Surrogate-model predictions

| Formula | Space group | Case | Theory | Remark | Result |
|---|---|---|---|---|---|
| ordered zinc-blende SiGe | - | Pdᵢ diffusion, q=+2 | ML-estimated r2SCAN meta-GGA | - | migration barrier 0.6 eV |
| HfO₂ | Pca2₁ | N_O–Mn_Hf complex | ML-estimated HSE06 hybrid DFT | shallow levels aren't counted | transition level (4+/3+) below E_c 4.86 eV |
| MgO | - | Be_Mg–B_Mg complex | ML-HSE06 hybrid DFT | - | E_bind for B_Mg⁻ + Be_Mg⁻ -> (B_Mg-Be_Mg)²⁻ (positive means attraction) 1.98 eV |
| monoclinic ZrO₂ | - | P_Zr–Ba_Zr complex | ML-HSE06 hybrid DFT | - | E_bind for Ba_Zr²⁻ + P_Zr⁺ -> (Ba_Zr-P_Zr)⁻ (positive means attraction) 1.45 eV |
| anatase TiO₂ | - | Ruᵢ diffusion, q=+3 | estimated HSE06 hybrid DFT | - | migration barrier 1.49 eV |
| beta-Ga₂O₃ | C2/m | Liᵢ–Liᵢ complex | ML-predicted HSE06 hybrid DFT | - | E_bind for Liᵢ⁺ + Liᵢ⁺ -> (Liᵢ-Liᵢ)²⁺ (positive means attraction) -0.19 eV |
| ZnSe | - | Oᵢ–N_Se complex | ML-HSE06 hybrid DFT | - | E_bind for neutral defects (positive means attraction) 1.24 eV |
| α-Al₂O₃ | R3̄c | S_O–As_O complex | ML-estimated HSE06 hybrid DFT | shallow levels aren't counted | double donor level (2+/+) above E_v 2.09 eV |